# Output of a DFT surrogate for real and hypothetical materials (not simulated directly)

When AlGaMgSe₄ [I4̄] is calculated with ML-GW (G0W0@r2SCAN), the estimated Eg^SOC is 3.84 eV.